These calculated values have been blurred a little, so none is exact

approximate HSE gives Ag on Cd's site next to As on Te's site in zinc-blende CdTe (space group F-43m) (remark: the host may rearrange around Ag_Cd–As_Te(0)) a binding energy E_b (> 0 is attractive) for neutral pair from neutral constituents of 0.28 eV.